crystal & symmetry & functional & zero-frequency electronic refractive index \\
\hline
Tl2CuHgBr6 & C2/m & ML-r2SCAN+rVV10 shifted to the HSE06 gap & 2.26 \\
tetragonal lanthanum(III) tungstate & P$\bar{4}$2$_{1}$m & ML-r2SCAN+rVV10 shifted to the HSE06 gap & 1.81 \\
triclinic lanthanum(III) selenite & P$\bar{1}$ & ML-r2SCAN shifted to the HSE06 gap & 1.87 \\
triclinic C$_{30}$H$_{30}$Dy$_{2}$Ge$_{2}$O$_{16}$ & P$\bar{1}$ & ML-r2SCAN+rVV10 shifted to the HSE06 gap & 1.74 \\
triclinic Na$_{2}$PbSe$_{3}$ & P$\bar{1}$ & ML-r2SCAN+rVV10 shifted to the HSE06 gap & 2.69 \\
monoclinic EuSn$_{2}$I$_{6}$ & C2/m & ML-r2SCAN+rVV10 shifted to the HSE06 gap & 2.24 \\
monoclinic Fr$_{3}$Cs$_{3}$Sb$_{11}$P$_{11}$ & Cm & ML-r2SCAN shifted to the HSE06 gap & 2.83 \\
Cs2CaCeSe4 & P-3m1 & ML-r2SCAN+rVV10 shifted to the HSE06 gap & 2.30 \\